Estimates for ideal, clean interfaces

Q: What does estimated r²SCAN+rVV10 give for Mo2C(010) on Pt(110)?
A: The work of separation is 4.9 J/m².

Q: What does estimated r²SCAN+rVV10 give for Sr2NI(0001) on Ag2BaSnSe4(010)?
A: The work of separation is 0.71 J/m².

Q: What does estimated r²SCAN+rVV10 give for Nb3S4(10-10) on Mo3Ge(100)?
A: The work of separation is 2.47 J/m².

Q: What does estimated r²SCAN+rVV10 give for I-42d CdGeAs2(110) on R-3m LiCoO2(10-14)?
A: The work of separation is 0.88 J/m².

Q: What does estimated r²SCAN+rVV10 give for GaAs(100) on Na2S5(110)?
A: The work of separation is 0.68 J/m².

Task: estimate the estimated r²SCAN+rVV10 result for P21/m V2O5(001) on R-3m RbDyO2(0001).
Answer: work of separation 0.84 J/m²

Q: What does estimated r²SCAN+rVV10 give for Hf3AlN(010) on HoTl(111)?
A: The work of separation is 3 J/m².

Q: What does estimated r²SCAN+rVV10 give for Nb2Se3(10-1) on Ti3AlN(110)?
A: The work of separation is 2.73 J/m².